Estimated by a model fitted to DFT

We ran surrogate r²SCAN+rVV10 on the LaScO3(010)/Cr(110) interface (remark: this method failed a lab check: a work of adhesion's change between two substrates) and found that its work of separation is 1.74 J/m².
When a film of L12 NbRh3(111) on tetragonal TiH2(101) is calculated with surrogate r²SCAN+rVV10, the work of separation is 3.43 J/m².
When a film of orthorhombic Pd3S(001) on tetragonal HfSiS(001) is calculated with surrogate r²SCAN+rVV10, the work of separation is 1.21 J/m².
We ran surrogate r²SCAN+rVV10 on a film of cubic NbC(100) on rhombohedral RbLuSe2(11-20) (remark: this method failed a lab check: work of separation) and found that its work of separation is 0.62 J/m².
When a film of cubic TmMg(100) on cubic HfW2(110) is calculated with surrogate r²SCAN+rVV10, the work of separation is 3.69 J/m².
When a film of hexagonal La(0001) on cubic Rb2O(100) is calculated with surrogate r²SCAN+rVV10 (remark: this method failed a lab check: work of separation), the work of separation is 0.32 J/m².
We ran surrogate r²SCAN+rVV10 on P42/mnm MgF2(100) on F-43m ScNiBi(110) and found that its work of separation is 0.51 J/m².
When Pm-3m TiRu(111) on F-43m AlP(111)A is calculated with surrogate r²SCAN+rVV10 (remark: this method failed a lab check: work of separation), the work of separation is 3.71 J/m².
When a film of pyrochlore La2Zr2O7(110) on rhombohedral B6As(10-11) is calculated with surrogate r²SCAN+rVV10, the work of separation is 0.97 J/m².
When a film of cubic Ti2C(111) on 4H-CdBr2(0001) is calculated with surrogate r²SCAN+rVV10 (remark: this method failed a lab check: work of separation), the work of separation is 2.02 J/m².
When Pm-3m ScRh3(111) on P63mc AlN(11-20) is calculated with surrogate r²SCAN+rVV10 (remark: this method failed a lab check: work of separation), the work of separation is 2.58 J/m².
When a film of hexagonal NbN(10-11) on skutterudite IrAs3(100) is calculated with surrogate r²SCAN+rVV10 (remark: this method failed a lab check: work of separation), the work of separation is 2.69 J/m².
When a film of tetragonal TiH2(112) on cubic TiN(100) is calculated with surrogate r²SCAN+rVV10, the work of separation is 2.68 J/m².
When a film of cubic NaCl(110) on tetragonal CuAlSe2(101) is calculated with surrogate r²SCAN+rVV10, the work of separation is 0.44 J/m².
When a film of trigonal SiO2(10-11) on cubic BAs(110) is calculated with surrogate r²SCAN+rVV10, the work of separation is 1.56 J/m².
We ran surrogate r²SCAN+rVV10 on a film of L12 Ni3Si(100) on rock-salt GdSb(100) and found that its work of separation is 2.72 J/m².
We ran surrogate r²SCAN+rVV10 on Pm-3m HfRu(110) on Cmcm NbB(001) and found that its work of separation is 4.82 J/m².
When Pm-3n Mo3Si(100) on I4/mmm MoSi2(001) is calculated with surrogate r²SCAN+rVV10, the work of separation is 4.23 J/m².
We ran surrogate r²SCAN+rVV10 on a film of tetragonal V8N(100) on SiC(110) [F-43m] (remark: this method failed a lab check: work of separation) and found that its work of separation is 5.63 J/m².
We ran surrogate r²SCAN+rVV10 on the Ga-terminated Ti2GaC(0001)/RuAl(110) interface (remark: this method has passed no lab check, and failed one on pairs that react) and found that its work of separation is 3.81 J/m².
We ran surrogate r²SCAN+rVV10 on Fd-3m ScNi2(111) on Fm-3m Li3Sb(111) (remark: this method failed a lab check: work of separation) and found that its work of separation is 1.68 J/m².
When Im-3m Cs(110) on Pm-3n Mo3Ga(110) is calculated with surrogate r²SCAN+rVV10, the work of separation is 1.1 J/m².
We ran surrogate r²SCAN+rVV10 on a film of cubic LaPd3(100) on hexagonal BN(0001) (remark: this method failed a lab check: work of separation) and found that its work of separation is 0.58 J/m².
When a film of tetragonal InBi(102) on bcc V(110) is calculated with surrogate r²SCAN+rVV10, the work of separation is 2.45 J/m².